# Estimates from a network trained on simulations (not calculations)

Crystal; Space group; Theory; Remark; Result
MnMg₂As₂; I4₁/acd; ML-hybrid DFT (HSE06); -; predicted electronic band gap 1.6 eV
glassy In₀.₄₃Ge₀.₅₇; -; ML-r2SCAN with HSE06's shift; "a learned potential made the glass; this method failed a lab check"; predicted E_Tauc 0.3 eV
BaTiO3/NaSbO3 on Ca0.5Pb0.5Zr0.5Sn0.5O3(001); -; an ML model of a dielectric-dependent hybrid with spin–orbit coupling; this method failed a lab check; Ec(second layer) - Ec(first layer) -1.2 eV
Pd₁₆S₇ (110) (I4̄3m) on AgAlSe₂ (101) (I4̄2d); -; ML-r2SCAN+rVV10 with HSE06 band edges; this method failed a lab check; electron Schottky barrier 1.2 eV
Hf (0001)/GeSe monolayer; -; ML-r2SCAN+rVV10; -; unrelaxed work of separation W_sep 4.5 J/m²
In₂Sc₂N₃; P4/mmm; ML-DFT (r2SCAN); -; shear modulus μ 59 GPa
Ru₃MnAs₄; R3̄; ML-DFT (r2SCAN); -; bulk modulus B 146 GPa
Sr₀.₅Pb₀.₅Zr₀.₇₅Sn₀.₂₅O₃/Ba₀.₅Sr₀.₅Zr₀.₇₅Sn₀.₂₅O₃ interface, coherently strained to (001)-oriented LaScO₃; -; an ML model of a dielectric-dependent hybrid with spin–orbit coupling; this method failed a lab check; Ev(first layer) - Ev(second layer) 1.3 eV